About these data: all values are estimated by a machine-learned model of the named method and are neither calculated nor measured. Some random noise has been added.

The predicted incremental interstitial binding energy for the ruthenium interstitial attached to the As2V complex in diamond-cubic Ge (Fd-3m, no. 227) (remark: all defects neutral), using ML-hybrid DFT (HSE06), is 3.2 eV.
Turning to Al on Si's site next to Nb on Si's site in zinc-blende SiGe (F-43m, an ordered alloy), the ML-hybrid DFT (HSE06) binding energy (positive if they attract) (between neutral defects) amounts to 1.1 eV.
Method: ML-hybrid DFT (HSE06); property: binding energy Eb (neutral pair from neutral constituents, positive means attraction); structure: a defect pair of Sn incorporated on the Si sublattice and an interstitial Pd atom in zincblende Si0.5Ge0.5 (F-43m, an ordered alloy); value: about 0.2 eV.
For the vacancy-dopant cluster P2V in Ge, the total binding energy (neutral cluster relative to all its separate neutral parts, positive if bound) expected from ML-hybrid DFT (HSE06) is about 3.0 eV.
Method: ML-hybrid DFT (HSE06); property: sequential binding energy (energy with which the preformed neutral cluster holds one further neutral interstitial); structure: one iron atom in an interstitial position added to a dopant-vacancy complex of composition B3V in diamond cubic Si (Fd-3m); value: about 3.17 eV.
[ML-hybrid DFT (HSE06)] The binding energy (positive if they attract) (between neutral defects) for Au on Ge's site next to S on Ge's site in diamond-cubic Ge (Fd-3m) is 1.6 eV.
We report the ML-hybrid DFT (HSE06) trap binding energy (last interstitial only, all species neutral, positive if trapped) for the defect in diamond cubic Si (Fd-3m) made by adding zinc at an interstitial site to the vacancy-centred N4V cluster as 1.7 eV.
The table lists the ML-hybrid DFT (HSE06) binding energy of the complex (energy cost of separating the pair) for neutral defects for a vacancy of Ge next to Y on Ge's site in zinc-blende SiGe (F-43m, an ordered alloy) as 3.3 eV.
Within the ML-hybrid DFT (HSE06) approximation, the binding energy of the added interstitial for a single lithium interstitial attached to a vacant site bordered by one Sn in substitutional positions in germanium (remark: all defects neutral) takes the value 1.3 eV.
Method: ML-hybrid DFT (HSE06); property: binding energy (positive means attraction) for neutral defects; structure: the Na_i–Na_i pair in elemental silicon-I; value: 0.76 eV.
Here the binding energy (positive if they attract) (between neutral defects) for the barium-beryllium pair (Ba_Si–Be_Si) in diamond cubic silicon is given by ML-hybrid DFT (HSE06) as 2.09 eV.
The ML-hybrid DFT (HSE06) functional places the binding energy (neutral pair from neutral constituents, positive means attraction) for Bi<sub>Ge</sub>-In<sub>Ge</sub> in diamond-cubic Ge at 0.9 eV.
